Surrogate-model predictions

We ran ML-estimated r²SCAN+rVV10 on P6/mmm YB2(10-10) on P63/mcm Sc5Si3(0001) and found that its interface separation energy is 4.59 J m⁻².

We ran ML-estimated r²SCAN+rVV10 on a Fm-3m NbN(100)/I4/mcm Ta₂Ni(211) junction and found that its interface separation energy is 3.3 J m⁻².

We ran ML-estimated r²SCAN+rVV10 on Fd-3m SrPd2(110) on Fm-3m Au(100) and found that its interface separation energy is 2.48 J m⁻².

When a Cmcm HfTe₅(021)/Cmcm Y₃Ge₄(001) junction is calculated with ML-estimated r²SCAN+rVV10, the interface separation energy is 1.3 J m⁻².

We ran ML-estimated r²SCAN+rVV10 on an I-43m Pd₁₆S₇(110)/P4/mbm Nb₃B₂(110) junction and found that its interface separation energy is 4.25 J m⁻².

When a P2₁3 RhSi(110)/P6₃/mmc Ti₃SiC₂(0001) junction is calculated with ML-estimated r²SCAN+rVV10, the interface separation energy is 4.22 J m⁻².

We ran ML-estimated r²SCAN+rVV10 on Fm-3m HfN(100) on F-43m BP(100) (remark: this method failed a lab check: work of separation) and found that its interface separation energy is 3.03 J m⁻².

We ran ML-estimated r²SCAN+rVV10 on Pm-3m LaPd3(110) on C2/c Al2Ge2O7(110) (remark: this method failed a lab check: work of separation) and found that its interface separation energy is 2.63 J m⁻².

When a P6₃/mmc LaSeF(10-12)/P-62m CaAgAs(10-10) junction is calculated with ML-estimated r²SCAN+rVV10, the interface separation energy is 1.28 J m⁻².

When R-3m CdCN2(01-12) on R-3m RbDyS2(0001) is calculated with ML-estimated r²SCAN+rVV10, the interface separation energy is 0.22 J m⁻².

When an I4/mmm TiGa₃(112)/P4₂/mnm TaO₂(110) junction is calculated with ML-estimated r²SCAN+rVV10, the interface separation energy is 1.5 J m⁻².

We ran ML-estimated r²SCAN+rVV10 on a P-3m1 HfTe₂(0001)/Pm-3m KMgF₃(100) junction (remark: this method failed a lab check: work of separation) and found that its interface separation energy is 0.23 J m⁻².